formula & symmetry & system & theory & result \\
\hline
AlGaPd$_{6}$Pt$_{4}$ & #65 & - & ML-DFT (r2SCAN) & universal anisotropy index (5G_V/G$_{R}$ + K$_{V}$/K$_{R}$ − 6) 0.97 \\
RhP$_{3}$ (rhodium triphosphide) & #42 & - & ML-DFT (r2SCAN) & elastic stiffness C33 306 GPa \\
La2Ni4GeP3 & P4mm & - & ML-DFT (r2SCAN) & lightness in the CIE L*a*b* color space 72.6 \\
Cd$_{2}$Cr$_{2}$S$_{5}$ & #187 & - & ML-r2SCAN+rVV10 & magnetization 0.167 T \\
Li$_{3}$P$_{2}$Ra & #12 & absolute temperature 300 K & ML-r2SCAN+rVV10 & frequency below which phonons contribute 50% of κ$_{L}$ 37.4 cm^-1 \\
trigonal CrPrTeO₆ & P-31c & T = 300 K & ML-r2SCAN+U & lattice thermal diffusivity 3.59 mm²/s \\
As$_{6}$Fe$_{3}$Mn$_{2}$O$_{24}$W & #146 & - & ML-r2SCAN+U shifted to the HSE06 gap & predicted E$_{onset}$ − E$_{g}$ 0.073 eV \\
Ba4Nd2Ti3Nb2O18 & R-3m & - & ML-DFT (r2SCAN) & effective hole mass parallel to the ab plane 2.08 m_0 \\